{"formula": "C6H5O4Br3", "sg": "No. 14", "case": "(001)-oriented surface", "xc": "ML-r2SCAN+rVV10", "ionization energy [eV]": 6.33}
{"formula": "SbCu3I6", "sg": "Pmn21", "xc": "ML-r2SCAN+rVV10", "modulus of rigidity [GPa]": 9.5}
{"formula": "WB2 on InAlAs2(001)", "xc": "ML-r2SCAN with HSE06 band edges", "remark": "this method failed a lab check", "Schottky barrier height for electrons [eV]": 0.47}
{"formula": "Pt2B(0001) (P6_3/mmc) covered by Nb2B3(111) (Cmcm)", "xc": "ML-r2SCAN+rVV10", "remark": "this method failed a lab check", "work of separation per unit area [J/m²]": 3.90}
{"formula": "PdTe2(0001) (P-3m1) on a CuI(0001)A (P6_3mc) substrate", "xc": "ML-r2SCAN+rVV10 with HSE06 band edges", "remark": "this method failed a lab check", "Schottky barrier height for electrons [eV]": 2.07}
{"formula": "Mn2Sn2BW3S16", "sg": "No. 19", "xc": "ML-r2SCAN+rVV10", "remark": "without LO-TO splitting", "highest optical phonon frequency at Γ [cm-1]": 666}
{"formula": "Ca2FeTaO6", "sg": "P21/c", "case": "Ca migration by the vacancy mechanism, charge: 2, path: the easiest", "xc": "ML-r2SCAN+U on a learned potential's paths", "E_m [eV]": 3.00}
{"formula": "NaHgAlCl6", "sg": "No. 5", "case": "(001)-oriented surface, from the bulk band edges", "xc": "ML-HSE06", "ionization energy [eV]": 8.32}
{"formula": "Nd₃Y₃B₁₀O₂₄", "sg": "C2, No. 5", "case": "copper substituting for boron, growth conditions most conducive to defect formation", "xc": "ML-r2SCAN with HSE06 band edges", "remark": "further charges may be stable", "defect formation energy E^f for a mid-gap Fermi level [eV]": 0.69}
{"formula": "LaScC2", "sg": "No. 62", "xc": "ML-r²SCAN", "resistivity ρ at 300 K [μΩ-cm]": 112}
{"formula": "CrTi17O36", "sg": "Cm", "xc": "ML-r2SCAN+U+rVV10", "valence-band hole effective mass [mₑ]": 12.6}
{"formula": "CsRbSnS3", "sg": "No. 12", "xc": "ML-r²SCAN", "ε_elec from r2SCAN": 3.53}
{"formula": "GaCu5Zn3", "sg": "Imm2", "xc": "ML-r²SCAN", "resistivity ρ at 300 K [μΩ-cm]": 6.6}
{"formula": "PdCoO2 on AlN(000-1)", "xc": "ML-r2SCAN with HSE06 band edges", "remark": "this method failed a lab check", "Schottky barrier height for electrons [eV]": 4.18}
{"formula": "Th3P4(100) (I-43d) covered by WP2(010) (Cmc2_1)", "xc": "ML-r2SCAN+rVV10", "remark": "this method failed a lab check", "work of separation per unit area [J/m²]": 1.50}
{"formula": "CdZnSe2", "sg": "No. 122", "case": "Ni_Zn defect", "xc": "ML-HSE06", "remark": "further charges may be stable", "acceptor ionization energy (0/−) [eV]": 1.77}